A fitted model's guesses for possibly hypothetical materials (not first-principles results).

| Formula | Space group | Functional | Conduction spin splitting [meV] |
|---|---|---|---|
| C14H12Cl2N2 | P21/c | ML-r²SCAN with spin–orbit coupling | 0 |